None of the values below was calculated or measured; each is a machine-learned estimate of what the named method would yield. Some random noise has been added.

Evaluating the separation energy per unit area (after relaxation, impurity kept on the side that minimizes the energy) for Ru(0001) bonded to O-ended PdCoO2(0001) (delafossite structure) with 0.86 ML of F in between (remark: not checked against measurements) with ML-estimated r2SCAN gives 0.0 J/m2.
Applied to NbGe2 on Ge(110) with substitutional Ga on the Ge site at the interface (remark: an idealized interface), ML-estimated r2SCAN gives the segregation energy (energy change on moving the dopant from inside the semiconductor to its most stable interface site) as about -0.38 eV.
Entry for the La(111)/Ti2N(101) (anti-rutile structure) boundary decorated with 5.3e14 atoms/cm² of F (remark: not checked against measurements): ML-estimated r2SCAN film-substrate work of separation (including relaxation, with the impurity remaining on the surface where it is more stable) = 1.39 J/m2.
The value we adopt for the ML-estimated r2SCAN relaxed work of adhesion of the Ag(111)/LaInO3(010) (orthorhombic perovskite structure) stack with Si at a coverage of 3/4 ML between the layers (remark: not checked against measurements) is 0.8 J/m².
The ML-estimated HSE06 result for the trapping energy (energy released when the neutral cluster binds one more neutral interstitial) of the Na_i defect bound to a vacant site bordered by two Be in substitutional positions in germanium is 2.8 eV.
Note that the ML-estimated r2SCAN segregation energy (negative when the best interface site is more stable than a site inside the semiconductor) for a single Ti interstitial at an interface site in the NbB2 (AlB2 type)/Ge(001) stack (remark: an idealized interface) is about -3.2 eV.
The ML-estimated HSE06 value of the pair stabilization energy (energy saved by combining two neutral defects into a neutral complex) for the 1NN complex of the O_i defect with the Al interstitial in litharge-type SnO is 0.8 eV.
For the incremental binding energy (separate cluster and interstitial minus the combined complex, all neutral) for the C_i defect attached to a complex of one vacancy and one Sn on adjoining lattice sites in Ge, the ML-estimated HSE06 value is 4.2 eV.
With exchange and correlation described by ML-estimated HSE06, the neutral-pair binding energy (positive when the pair is more stable than its separate neutral parts) for the Bi_Sb substitutional defect immediately neighbouring a vacancy left by a missing Ga atom in zinc-blende GaSb is 0.4 eV.
Checked the ML-estimated r2SCAN+rVV10 relaxed interfacial work of separation for Y(0001) on α-MoB-type MoB(112) with H at 1/3 monolayer coverage between them (remark: this method has passed no lab check, and failed one on pairs that react) and got 3.8 J/m2.
The value we adopt for the ML-estimated HSE06 interstitial binding energy (relative to the existing neutral cluster and a distant neutral interstitial, positive if bound) of the defect in Ge (Fd-3m) made by adding the Fe interstitial to a dopant-vacancy complex of composition MgV is 2.5 eV.
For a system consisting of V(110) in contact with V-ended V2AlC(0001) (211 MAX structure) across an interface containing Cl at a dose of 1.2e15 cm^-2 (remark: not checked against measurements), the ML-estimated r2SCAN relaxed separation work (lower of the values for leaving the impurity on the film or on the substrate) is 1.5 J/m2.
If you need the pair dissociation energy (energy needed to split the neutral pair into isolated neutral defects) for Se at a site normally held by Sb adjacent to the S_Sb substitutional defect in zinc-blende GaSb, ML-estimated HSE06 gives 0.4 eV.
For Sb occupying one Si site with Co on the Si sublattice as its nearest neighbour in SiGe, ordered as zinc blende (the real alloy is random), the neutral complex binding energy at the ML-estimated HSE06 level of theory is 1.4 eV.
